Estimated by a model fitted to DFT

## 4H-SiC [P63mc], Si on C's site next to Zn on Si's site
ML-estimated HSE06 results
binding energy when E_F lies at mid-gap: 0.5 eV

## monoclinic HfO2 [P21/c], Al_Hf-Be_Hf complex
estimated HSE06 results
binding energy with pair and constituents neutral: 1.5 eV